These calculated values have been blurred a little, so none is exact

The $\mathrm{C_{O}}$–$\mathrm{Mo_{In}}$ center in c-In$_2$O$_3$ was studied in approximate HSE (remark: a level of C_O–Mo_In may be missing; at or just beyond a band edge in HSE06), where its E$_c$ − ε(0/+) equals 0.34 eV.

The $\mathrm{Cl_{O}}$–$\mathrm{Cu_{Zn}}$ center in ZnO was studied in approximate HSE, where its E$_c$ − ε(0/+) equals -0.02 eV.

Within approximate HSE, F on O's site next to N on O's site in cubic Sc2O3 (space group Ia-3) is found to have an E$_c$ − ε(-/0) of 0.34 eV.

The $\mathrm{Ca_{La}}$–$\mathrm{N_{O}}$ center in rhombohedral LaAlO$_3$ (space group R$\bar{3}$c) was studied in approximate HSE (remark: the host may rearrange around Ca_La–N_O(+1)), where its E$_c$ − ε(+/2+) equals 3.49 eV.

The $\mathrm{Nb_{W}}$–$\mathrm{Vac_{W}}$ center in 2H-WSe$_2$ was studied in approximate HSE (remark: at or just beyond a band edge in HSE06), where its E$_c$ − ε(0/+) equals 1.44 eV.

A $\mathrm{B_{Mg}}$ center in MgO was studied in approximate HSE, where its E$_c$ − ε(0/+) equals 1.16 eV.

The $\mathrm{F_{S}}$–$\mathrm{Ti_{Mo}}$ center in 2H-MoS$_2$ (space group P6$_3$/mmc) was studied in approximate HSE, where its E$_c$ − ε(-/0) equals 1.12 eV.

Mg on Al's site next to a vacancy of Al in alpha-Al2O3 (space group R-3c) was studied in approximate HSE (remark: Mg_Al–v_Al(0) can rearrange into a lower defect; Mg_Al–v_Al can rearrange into a lower defect), where its E$_c$ − ε(-/0) equals 6.16 eV.